Machine-learning estimates (not calculations).

Ag(111) deposited on BeO(11−20); ML-r²SCAN+rVV10 with HSE06 band edges; Ec − EF at the interface 4.98 eV
NiAl(110) on YF3(001) (β-YF3 structure); ML-r²SCAN+rVV10 with HSE06 band edges; Ec − EF at the interface 3.84 eV
Pt(001) on LaAlO3(10−14) (rhombohedral perovskite structure); ML-r²SCAN+rVV10 with HSE06 band edges; Ec − EF at the interface 2.37 eV
Rh(111) deposited on CaF2(110); ML-r²SCAN+rVV10 with HSE06 band edges; Ec − EF at the interface 4.77 eV
Al(111) deposited on ZnAl2O4(001); ML-r²SCAN+rVV10 with HSE06 band edges; Ec − EF at the interface 1.74 eV
AgMg(110) on SiO2(0001) (quartz structure); ML-r²SCAN+rVV10 with HSE06 band edges; Ec − EF at the interface 1.82 eV
Fe(110) deposited on La2SiO5(100); ML-r²SCAN+rVV10 with HSE06 band edges; Ec − EF at the interface 2.27 eV
TiN(001) deposited on LaAlO3(11−20); ML-r²SCAN+rVV10 with HSE06 band edges; Ec − EF at the interface 0.80 eV